Values estimated by a neural network for possibly hypothetical materials (not simulated directly)

With ML-r²SCAN, we obtain for LiTeO2Br (space group P21/m) a highest phonon frequency of 739 cm-1.
With ML-r2SCAN+rVV10, we obtain for LiDySe2 (space group R-3m) a highest phonon frequency of 298 cm-1.
With ML-r²SCAN, we obtain for SrTe2O6 (space group Cmcm) a highest phonon frequency of 821 cm-1.
Calculations on CaEr2P3HO12 (space group P1) with ML-r²SCAN yield a highest phonon frequency of 2694 cm-1.
With ML-r²SCAN, we obtain for CdTi2O5 (space group Cmcm) a highest phonon frequency of 924 cm-1.
Calculations on Bi2RuO6 (space group P2_1/c) with ML-r²SCAN yield a highest phonon frequency of 707 cm-1.
With ML-r2SCAN+rVV10, we obtain for GdSeCl (space group I4/mcm) a highest phonon frequency of 275 cm-1.
Calculations on Li8Fe4O11 (space group P1) with ML-r2SCAN+U yield a highest phonon frequency of 717 cm-1.
With ML-r2SCAN+U, we obtain for MnPdF4 (space group Cmmm) a highest phonon frequency of 529 cm-1.
With ML-r²SCAN, we obtain for Ca3Au4Sn4 (space group Immm) a highest phonon frequency of 200 cm-1.
With ML-r2SCAN+rVV10, we obtain for SnSeO3 (space group P2_1/m) a highest phonon frequency of 823 cm-1.
Calculations on GeRuTe (space group P2_1/c) with ML-r²SCAN yield a highest phonon frequency of 286 cm-1.
With ML-r²SCAN, we obtain for LaRhSi2 (space group Cmcm) a highest phonon frequency of 364 cm-1.
With ML-r²SCAN, we obtain for W6Ni6C (space group Fd-3m) a highest phonon frequency of 631 cm-1.
Calculations on RuTa5Se8 (space group P2/m) with ML-r²SCAN yield a highest phonon frequency of 270 cm-1.
Calculations on barium pentafluoroaluminate (BaAlF5) (space group Immm) with ML-r²SCAN yield a highest phonon frequency of 742 cm-1.
With ML-r²SCAN, we obtain for ZnSc2O4 spinel a highest phonon frequency of 678 cm-1.
Calculations on MgIr2S4 (space group Fd-3m) with ML-r²SCAN yield a highest phonon frequency of 405 cm-1.
With ML-r²SCAN, we obtain for Cu2Ge3 (space group P-3m1) a highest phonon frequency of 230 cm-1.
Calculations on FeSbS (space group Pbca) with ML-r²SCAN yield a highest phonon frequency of 415 cm-1.
With ML-r2SCAN+U, we obtain for HfCoO(PO4) (space group P2_1/c) a highest phonon frequency of 1170 cm-1.
With ML-r2SCAN+U, we obtain for P2O3 (space group P-1) a highest phonon frequency of 1094 cm-1.
Calculations on In2AlVO6 (space group C2/c) with ML-r2SCAN+U yield a highest phonon frequency of 761 cm-1.
Calculations on La3MnGaSe7 (space group P6_3) with ML-r2SCAN+rVV10 yield a highest phonon frequency of 276 cm-1.